Estimated by a model fitted to DFT

crystal & method & remark & interface separation energy [J/m²] \\
\hline
tetragonal Hf₅Te₄ (100) on a monoclinic Gd₃BiO₃ (201̄) substrate & surrogate r2SCAN+rVV10 & this method failed a lab check: work of separation & 1.6 \\
bcc Li (110) on a rock-salt PaN (100) substrate & surrogate r2SCAN+rVV10 & - & 1.3 \\
C2/c Pd5B2(100) on Cmc21 Si2N2O(110) & surrogate r2SCAN+rVV10 & this method failed a lab check: work of separation & 2.5 \\
hcp Lu (0001) on a monoclinic Ir₄Si₅ (001) substrate & surrogate r2SCAN+rVV10 & - & 4.4 \\